According to ML-r2SCAN, AlHf4Ga8 [F-43m] has an estimated band gap of 0.00 eV. According to ML-r2SCAN with hybrid band edges, the a-In2Zn2O5–1L-WS2 interface (remark: a learned potential made the glass; this method failed a lab check) has an electron barrier of -0.84 eV. According to ML-r2SCAN with HSE06 band edges, Se on Zn's site in MgZn2Se3 [Imm2] (remark: further charges may be stable) has a transition level above valence band (0/-1) of 1.96 eV. At the ML-r2SCAN level, amorphous titanium-boron-nitrogen (30 at.% Ti, 38 at.% B and 32 at.% N, 2.650 g/cm3) (remark: a learned potential made the glass) shows a static dielectric constant of 15.9. According to ML-HSE06 + spin-orbit coupling, the interface of InAlAs (12.5% In) with Ge on InAs(001) (remark: this method failed a lab check) has an electron barrier from the first layer into the second of -0.64 eV. According to ML-HSE06, La7GdO12 [P1] has an estimated band gap of 5.04 eV. At the ML-HSE06 + spin-orbit coupling level, In0.625Ga0.375As0.5Sb0.5/InAs on In0.375Al0.625Sb(001) (remark: this method failed a lab check) shows an electron barrier from the first layer into the second of -0.26 eV. According to ML-r2SCAN+rVV10, InN4Sb2 [R-3m] has a shear modulus of 37.4 GPa. According to ML-r2SCAN, a film of HfGa3 on AlN(10-10) has an interface energy of 1.95 J/m². According to ML-r2SCAN+rVV10 with HSE06 band edges, an O dopant on a Se site in AsSe2 [C2] (in the growth that favours it most) (remark: further charges may be stable) has a formation energy with Fermi level in mid gap of 0.56 eV. According to an ML model of a dielectric-dependent hybrid + spin-orbit coupling, the interface of SrTiO3 with K0.5Ag0.5NbO3 on LaLuO3(001) (remark: this method failed a lab check) has a hole barrier from the first layer into the second of 0.03 eV. At the ML-r2SCAN with HSE06's shift level, amorphous Sr51.7O41.5N6.8 (remark: a learned potential made the glass; this method failed a lab check) shows an estimated Tauc gap of 2.56 eV. According to ML-r2SCAN, a film of ScNiSi on GaSb(110) has an interface energy of 0.57 J/m². According to ML-r2SCAN+U, CuNb2O6 [P21] has an electron effective mass of 8.6 m_e. At the ML-r2SCAN+rVV10 level, amorphous Ba57Si33Mg10 oxynitride with 55% N (remark: a learned potential made the glass) shows a Young's modulus of 55 GPa. At the ML-r2SCAN+rVV10 level, amorphous Mg-B-La-O (cation ratio Mg:B:La = 63:30:7) (remark: a learned potential made the glass) shows a density of 3.20 g/cm³.